These calculated values have been blurred a little, so none is exact.

The approximate PBE0 prediction for the transition level above valence band (+1/0) of a Hf–vacancy defect pair (Hf_Zr–Va_O) in m-ZrO2 is about 4.8 eV.
Within the approximate r2SCAN approximation, the migration barrier (along [0 0 1]) for vanadium migration by the interstitial mechanism in GeO2 (P42/mnm, rutile, charge +3, unpaired electrons: 2) takes the value about 0.91 eV.
[approximate r2SCAN] The top of the highest hop in which the guest moves for the Cu–vacancy pair moving on the Zn sublattice in ZnSe (3- charge state) (remark: The guest and the vacancy have formal charges of one sign, so they may repel, and be kept together only by the definition) is about 0.65 eV.
Note that the approximate r2SCAN unrelaxed work of separation for the crystalline Ru3Pt–HfSiO4 interface, with 7 O/nm² at the interface (remark: a learned potential made the glass) is 1.2 J/m².
The valence band offset (Si less Si0.75Ge0.25) obtained with approximate r2SCAN for the interface of Si on Si0.75Ge0.25(001) (remark: the alloy is an ordered stand-in) is -0.10 eV.
For a tin divacancy (Va_Sn–Va_Sn) in α-SnO (remark: the host may rearrange around v_Sn–v_Sn(-2)), the approximate HSE06 binding energy (positive if they attract) (between neutral defects) is about 0.2 eV.
The approximate HSE06 number for the segregation energy (from the interior of GaN) of substitutional In on the Al or Ga site at the AlN/GaN(0001) heterointerface (2.85 x 10^14 cm^-2) is about -0.2 eV.
Result for Al on Zn's site next to a vacancy of Zn in wurtzite ZnO (P63mc), approximate PBE0 level, binding energy (positive if they attract) (Al_Zn(+1) + v_Zn(-1) → Al_Zn–v_Zn(0)): 0.8 eV.
The approximate HSE06+SOC prediction for the hole barrier from the first layer into the second of InAs0.0625P0.9375/In0.875Ga0.125P on InP(001) is 0.25 eV.
